| Formula | Method | Remark | n-type SBH [eV] |
|---|---|---|---|
| hexagonal palladium monotelluride (10-11)/2H-AgAlO2(11-20) | ML-r2SCAN+rVV10 with HSE06 band edges | this method failed a lab check | 1.35 |
| P63/mmc Mo2GaC(0001) on Fm-3m Li2S(111) | ML-r2SCAN+rVV10 with HSE06 band edges | this method failed a lab check | 0.76 |
| D03 LaMg3(110)/trirutile magnesium antimonate (001) | ML-r2SCAN+rVV10 with HSE06 band edges | this method failed a lab check | -0.06 |
| cubic iron(110)/cubic strontium zirconate (100) | ML-r2SCAN+rVV10 with HSE06 band edges | this method failed a lab check | 1.62 |
| Pm-3m YB6(110) on P63/mmc MgMoN2(0001) | ML-r2SCAN+rVV10 with HSE06 band edges | this method failed a lab check | 1.46 |
| hexagonal NdGa2(10-11)/δ-ZnCl2(010) | ML-r2SCAN+rVV10 with HSE06 band edges | this method failed a lab check; 4f levels left out | 1.43 |
| Fm-3m YH2(110) on P63/mmc SrAgP(10-12) | ML-r2SCAN+rVV10 with HSE06 band edges | this method failed a lab check | 0.47 |
| cubic ScPt3(100)/tetragonal Cu2ZnSiTe4(001) | ML-r2SCAN+rVV10 with HSE06 band edges | this method failed a lab check | 0.55 |